Compound & Theory & Remark & Static relative permittivity ε$_r$ \\
\hline
glassy titanium hafnium aluminum oxide (Hf/(Ti+Hf+Al) = 0.19, Al/(Ti+Hf+Al) = 0.16) & ML-DFT-r2SCAN & a learned potential made the glass & 24 \\
glassy phosphorus zirconium silicon yttrium oxide (Zr/(P+Zr+Si+Y) = 0.35, Si/(P+Zr+Si+Y) = 0.07, Y/(P+Zr+Si+Y) = 0.06) & ML-DFT-r2SCAN & a learned potential made the glass & 9 \\
glassy zirconium lanthanum germanium oxide (La/(Zr+La+Ge) = 0.43, Ge/(Zr+La+Ge) = 0.1) & ML-DFT-r2SCAN & a learned potential made the glass & 23 \\
glassy aluminum tantalum silicon oxide (Ta/(Al+Ta+Si) = 0.44, Si/(Al+Ta+Si) = 0.08) & ML-DFT-r2SCAN & a learned potential made the glass & 11 \\
glassy aluminum titanium oxide (Ti/(Al+Ti) = 0.37) & ML-DFT-r2SCAN & a learned potential made the glass & 15 \\
glassy zirconium silicon lanthanum oxide (Si/(Zr+Si+La) = 0.36, La/(Zr+Si+La) = 0.15) & ML-DFT-r2SCAN & a learned potential made the glass & 15 \\
amorphous Sn76Al16Zn8 oxide & ML-DFT-r2SCAN & a learned potential made the glass & 14 \\
glassy strontium tantalum zirconium oxide (Ta/(Sr+Ta+Zr) = 0.33, Zr/(Sr+Ta+Zr) = 0.17) & ML-DFT-r2SCAN & a learned potential made the glass & 15 \\
glassy hafnium germanium lutetium aluminum oxide (Ge/(Hf+Ge+Lu+Al) = 0.19, Lu/(Hf+Ge+Lu+Al) = 0.16, Al/(Hf+Ge+Lu+Al) = 0.11) & ML-DFT-r2SCAN & a learned potential made the glass & 15 \\
amorphous Co58Ta42 oxynitride with 37% N & ML-DFT-r2SCAN & a learned potential made the glass & 20 \\
amorphous Si68C26O6 at 2.517 g/cm³ & ML-DFT-r2SCAN & a learned potential made the glass & 16 \\
glassy AlSiBaON (20.5 at.% Al, 19.3 at.% Si, 1.2 at.% Ba, 35.3 at.% O and 23.6 at.% N) & ML-DFT-r2SCAN & a learned potential made the glass & 8 \\
amorphous Zn51In35Sn14 oxide & ML-DFT-r2SCAN & a learned potential made the glass & 15 \\
amorphous Co45Al30W20Zr5 oxide & ML-DFT-r2SCAN & a learned potential made the glass & 11 \\
a-Zr-Al (33 at.% Al, balance Zr, density 2.637 g/cm³) & ML-DFT-r2SCAN & a learned potential made the glass & 17 \\
glassy AlCaON (37.8 at.% Al, 5.2 at.% Ca, 47.3 at.% O and 9.7 at.% N) & ML-DFT-r2SCAN & a learned potential made the glass & 9 \\
glassy SiTiON (36.5 at.% Si, 2.7 at.% Ti, 25.5 at.% O and 35.3 at.% N) & ML-DFT-r2SCAN & a learned potential made the glass & 7.5 \\
glassy GaSiON (33.3 at.% Ga, 6.8 at.% Si, 52.7 at.% O and 7.2 at.% N) & ML-DFT-r2SCAN & a learned potential made the glass & 10 \\
glassy bismuth tungsten hafnium oxide (Bi$_{0.88}$W$_{0.07}$Hf$_{0.05}$O$_{1.63}$) & ML-DFT-r2SCAN & a learned potential made the glass & 26 \\
glassy SiAlBON (22.1 at.% Si, 14 at.% Al, 4 at.% B, 37.1 at.% O and 22.7 at.% N) & ML-DFT-r2SCAN & a learned potential made the glass & 6.9 \\
glassy Se-Te-Si-Ge (38 at.% Te, 9 at.% Si and 7 at.% Ge, balance Se) & ML-DFT-r2SCAN & a learned potential made the glass & 14 \\
glassy Se-S-Si (31 at.% S and 19 at.% Si, balance Se) & ML-DFT-r2SCAN & a learned potential made the glass & 5.6 \\
amorphous Sn44As14S27Se15 & ML-DFT-r2SCAN & a learned potential made the glass & 28 \\
glassy SiLaON (35.9 at.% Si, 3.6 at.% La, 27.2 at.% O and 33.3 at.% N) & ML-DFT-r2SCAN & a learned potential made the glass & 8 \\